Neural-network predictions for possibly hypothetical materials (not first-principles results)

ML-r²SCAN run on MgSc2Se4 in Fd-3m, (111) surface finished: surface energy σ = 0.7 J/m2
ML-r²SCAN run on Rh-Ir-Cu compound Rh6Ir2Cu in C2/m, (100) slab finished: surface energy σ = 2.5 J/m2